Estimated by a model fitted to DFT

polar orthorhombic HfO2, interstitial Li with C substituting for O as its nearest neighbour / ML-predicted HSE06 (remark: shallow levels aren't counted) / transition level above valence band (+3/+1) 2.77 eV
4H-SiC, Al on Si's site next to In on Si's site / ML-predicted HSE06 (remark: shallow levels aren't counted) / (-1/-2) level measured from the valence band maximum 0.98 eV